triclinic MgAl₂S₃Se in P1 by ML-r2SCAN meta-GGA -> r2SCAN band gap before spin-orbit correction 3.70 eV
RbV5S8 in P3m1 by ML-r2SCAN meta-GGA -> r2SCAN band gap before spin-orbit correction 0.29 eV
triclinic AlP₃O₉ in P1̄ by ML-r2SCAN meta-GGA -> r2SCAN band gap before spin-orbit correction 6.72 eV
triclinic B₁₄H₁₀F₃SeO in P1̄ by ML-r2SCAN meta-GGA -> r2SCAN band gap before spin-orbit correction 3.73 eV
triclinic La₂H₇C₆N₂ in P1̄ by ML-r2SCAN meta-GGA -> r2SCAN band gap before spin-orbit correction 1.85 eV
tetragonal Cs₂PdSe₁₆ in P4̄b2 by ML-r2SCAN meta-GGA -> r2SCAN band gap before spin-orbit correction 1.09 eV
CsNa3Cd5PbSe4O5 in P-1 by ML-r2SCAN meta-GGA -> r2SCAN band gap before spin-orbit correction 1.00 eV
orthorhombic CsTbMnS₃ in Cmcm by ML-r2SCAN meta-GGA (remark: 4f levels left out) -> r2SCAN band gap before spin-orbit correction 2.19 eV
orthorhombic LiPO₃ in Pnma by ML-r2SCAN meta-GGA -> r2SCAN band gap before spin-orbit correction 6.67 eV
triclinic MgSnMn₂O₇ in P1̄ by ML-r2SCAN meta-GGA -> r2SCAN band gap before spin-orbit correction 1.96 eV
triclinic ordered K₀.₅Li₀.₅BO₂ in P1̄ by ML-r2SCAN meta-GGA -> r2SCAN band gap before spin-orbit correction 5.64 eV
monoclinic Cs₂HfSc₃InS₉ in C2/m by ML-r2SCAN meta-GGA -> r2SCAN band gap before spin-orbit correction 1.95 eV
BaRaPF in R-3m by ML-r2SCAN meta-GGA -> r2SCAN band gap before spin-orbit correction 1.49 eV
orthorhombic RbAs in P2₁2₁2₁ by ML-r2SCAN meta-GGA -> r2SCAN band gap before spin-orbit correction 0.94 eV
Ba3In2HfO8 in P-3m1 by ML-r2SCAN meta-GGA -> r2SCAN band gap before spin-orbit correction 3.30 eV
trigonal RbNaPtF₆ in P312 by ML-r2SCAN meta-GGA -> r2SCAN band gap before spin-orbit correction 3.38 eV